A fitted model's guesses for possibly hypothetical materials (not first-principles results).

With ML-r2SCAN with HSE06 band edges, we obtain for a ScPd/BP(001) Schottky junction (remark: this method failed a lab check) an electron Schottky barrier of 0.84 eV.

With ML-r2SCAN with HSE06 band edges, we obtain for an YZn12/Si(110) Schottky junction (remark: this method failed a lab check) an electron Schottky barrier of 0.51 eV.

With ML-r2SCAN with HSE06 band edges, we obtain for a VIr3/4H-SiC(0001) Schottky junction (remark: this method failed a lab check) an electron Schottky barrier of 1.94 eV.

With ML-r2SCAN with HSE06 band edges, we obtain for a NiP/6H-SiC(000-1) Schottky junction (remark: this method failed a lab check) an electron Schottky barrier of 1.02 eV.

Calculations on a MgIr2/InP(110) Schottky junction with ML-r2SCAN with HSE06 band edges (remark: this method failed a lab check) yield an electron Schottky barrier of 0.24 eV.

With ML-r2SCAN with HSE06 band edges, we obtain for a NbB2/c-BN(110) Schottky junction (remark: this method failed a lab check) an electron Schottky barrier of 2.99 eV.

With ML-r2SCAN with HSE06 band edges, we obtain for WIr3 on ZnO(10-10) (remark: this method failed a lab check) an electron Schottky barrier of 0.06 eV.

Calculations on a Mo2N/AlGaN2(0001) Schottky junction with ML-r2SCAN with HSE06 band edges (remark: this method failed a lab check) yield an electron Schottky barrier of 1.81 eV.

With ML-r2SCAN with HSE06 band edges, we obtain for a MoIr3/Ga2AsP(001) Schottky junction (remark: this method failed a lab check) an electron Schottky barrier of 0.99 eV.

Calculations on a PdSn/ZnTe(110) Schottky junction with ML-r2SCAN with HSE06 band edges (remark: this method failed a lab check) yield an electron Schottky barrier of 1.22 eV.

With ML-r2SCAN with HSE06 band edges, we obtain for TaSi2 on GaSb(110) (remark: this method failed a lab check) an electron Schottky barrier of 0.32 eV.

Calculations on a TaPd2/6H-SiC(000-1) Schottky junction with ML-r2SCAN with HSE06 band edges (remark: this method failed a lab check) yield an electron Schottky barrier of 1.06 eV.

Calculations on a Ti3Pd5/Si(111) Schottky junction with ML-r2SCAN with HSE06 band edges (remark: this method failed a lab check) yield an electron Schottky barrier of 0.51 eV.

Calculations on a ScIr/3C-SiC(001) Schottky junction with ML-r2SCAN with HSE06 band edges (remark: this method failed a lab check) yield an electron Schottky barrier of 0.39 eV.

Calculations on a Zr3In/3C-SiC(001) Schottky junction with ML-r2SCAN with HSE06 band edges (remark: this method failed a lab check) yield an electron Schottky barrier of 0.28 eV.

Calculations on an Y3Au2/diamond(111) Schottky junction with ML-r2SCAN with HSE06 band edges (remark: this method failed a lab check) yield an electron Schottky barrier of 4.12 eV.

Calculations on a TaIr3/GaAs(001) Schottky junction with ML-r2SCAN with HSE06 band edges (remark: this method failed a lab check) yield an electron Schottky barrier of 0.59 eV.

Calculations on a Ta5B6/3C-SiC(110) Schottky junction with ML-r2SCAN with HSE06 band edges (remark: this method failed a lab check) yield an electron Schottky barrier of 0.66 eV.

With ML-r2SCAN with HSE06 band edges, we obtain for ScPd3 on CdZnTe2(001) (remark: this method failed a lab check) an electron Schottky barrier of 0.57 eV.

Calculations on a Pt7Cu/c-BN(110) Schottky junction with ML-r2SCAN with HSE06 band edges (remark: this method failed a lab check) yield an electron Schottky barrier of 3.16 eV.

Calculations on a Ti3Pt/SiGe(001) Schottky junction with ML-r2SCAN with HSE06 band edges (remark: this method failed a lab check) yield an electron Schottky barrier of 0.49 eV.

With ML-r2SCAN with HSE06 band edges, we obtain for a ScSe/AlGaN2(10-10) Schottky junction (remark: this method failed a lab check) an electron Schottky barrier of 1.58 eV.

With ML-r2SCAN with HSE06 band edges, we obtain for a HfGa2/diamond(110) Schottky junction (remark: this method failed a lab check) an electron Schottky barrier of 4.28 eV.

With ML-r2SCAN with HSE06 band edges, we obtain for a V2B3/InP(110) Schottky junction (remark: this method failed a lab check) an electron Schottky barrier of 0.26 eV.

Calculations on a WSi2/diamond(110) Schottky junction with ML-r2SCAN with HSE06 band edges (remark: this method failed a lab check) yield an electron Schottky barrier of 4.42 eV.

With ML-r2SCAN with HSE06 band edges, we obtain for a HfGa3/3C-SiC(110) Schottky junction (remark: this method failed a lab check) an electron Schottky barrier of 0.62 eV.

With ML-r2SCAN with HSE06 band edges, we obtain for a WIr3/CdSe(0001) Schottky junction (remark: this method failed a lab check) an electron Schottky barrier of -0.29 eV.

With ML-r2SCAN with HSE06 band edges, we obtain for a Ti2Ga3/GaAs(001) Schottky junction (remark: this method failed a lab check) an electron Schottky barrier of 0.55 eV.

With ML-r2SCAN with HSE06 band edges, we obtain for a NbC/ZnTe(001) Schottky junction (remark: this method failed a lab check) an electron Schottky barrier of 1.13 eV.

Calculations on a VRh3/BeTe(001) Schottky junction with ML-r2SCAN with HSE06 band edges (remark: this method failed a lab check) yield an electron Schottky barrier of 2.21 eV.

Calculations on a WC/H-terminated diamond(111) Schottky junction with ML-r2SCAN with HSE06 band edges (remark: this method failed a lab check) yield an electron Schottky barrier of 4.77 eV.

Calculations on a Ca5Si3/ZnS(001) Schottky junction with ML-r2SCAN with HSE06 band edges (remark: this method failed a lab check) yield an electron Schottky barrier of 0.88 eV.